Estimated by a model fitted to DFT

formula, method, work of separation [J/m²]
Pm-3m HfRu(111) on P63/mmc Ti3AlC2(0001), estimated r2SCAN+rVV10, 4.56